According to ML-r2SCAN, Y2Ni2In (space group I4cm) has an electron-phonon resistivity at 300 K of 35.1 uOhm cm.
At the ML-r2SCAN level, V2AlC (space group P63/mmc) shows an electron-phonon resistivity at 300 K of 16.9 uOhm cm.